formula  functional  mass per unit volume [g cm⁻³]
amorphous Se-As-Sb (40 at.% As and 3 at.% Sb, balance Se)  an ML model of a learned potential  4.31
amorphous silicon aluminum strontium oxide (Al/(Si+Al+Sr) = 0.34, Sr/(Si+Al+Sr) = 0.24)  an ML model of a learned potential  3.02
amorphous Se27As17Te56  an ML model of a learned potential  5.24
amorphous Sr46Al28Ta13Si13 oxide  an ML model of a learned potential  4.37
amorphous Te-Ge-Si-As-Se (13 at.% Ge, 9 at.% Si, 7 at.% As and 7 at.% Se, balance Te)  an ML model of a learned potential  4.95
amorphous S-As-Ge-Si (21 at.% As, 15 at.% Ge and 15 at.% Si, balance S)  an ML model of a learned potential  2.72
amorphous S-Ga-Te-Sb (23 at.% Ga, 14 at.% Te and 6 at.% Sb, balance S)  an ML model of a learned potential  3.76
amorphous GeMgTiON (27.1 at.% Ge, 5.8 at.% Mg, 3.2 at.% Ti, 58.8 at.% O and 5.1 at.% N)  an ML model of a learned potential  3.57